According to ML-DD-RSH-CAM, Bi on O's site in Ca4Bi2O [I4/mmm] (remark: further charges may be stable) has a (0/-) charge transition level below the CBM of 0.39 eV.

At the ML-r²SCAN with HSE06 band edges level, Li on Cd's site in Cu2CdSiTeSe3 [Cm] (remark: further charges may be stable) shows a (0/-) charge transition level below the CBM of 1.31 eV.

At the ML-HSE06 hybrid DFT level, La on Hf's site in Ba3HfF10 [Cmcm] (remark: further charges may be stable) shows a (0/-) charge transition level below the CBM of 6.85 eV.

At the ML-HSE06 hybrid DFT level, H(i) in AlCuCl4 [P-42c] (remark: further charges may be stable) shows a (0/-) charge transition level below the CBM of 2.47 eV.

According to ML-DD-RSH-CAM, As(Se) in K2Se2 [P-62m] (remark: further charges may be stable) has a (0/-) charge transition level below the CBM of 0.46 eV.

According to ML-HSE06 hybrid DFT, S(Cl) in AcCl3 [P63/m] (remark: further charges may be stable) has a (0/-) charge transition level below the CBM of 3.88 eV.

At the ML-r²SCAN+rVV10 with HSE06 band edges level, F(Se) in P2TeSe6 [R3] (remark: further charges may be stable) shows a (0/-) charge transition level below the CBM of 0.62 eV.

At the ML-r²SCAN with HSE06 band edges level, Li(Mg) in olivine-type Mg2GeSe4 (remark: further charges may be stable) shows a (0/-) charge transition level below the CBM of 2.09 eV.

At the ML-r²SCAN+rVV10 with HSE06 band edges level, Cd vacancy in Cd3BeTe4 [I-42m] (remark: further charges may be stable) shows a (0/-) charge transition level below the CBM of 1.73 eV.

At the ML-HSE06 hybrid DFT level, Mn vacancy in Zn4MnSe5 [R3m] (remark: further charges may be stable) shows a (0/-) charge transition level below the CBM of 1.60 eV.

At the ML-HSE06 hybrid DFT level, F on O's site in Ni6TiO8 [Fm-3m] (remark: further charges may be stable) shows a (0/-) charge transition level below the CBM of 0.33 eV.

According to ML-HSE06 hybrid DFT, Sb(Te) in GaInCuAgTe4 [I-4] (remark: further charges may be stable) has a (0/-) charge transition level below the CBM of 0.97 eV.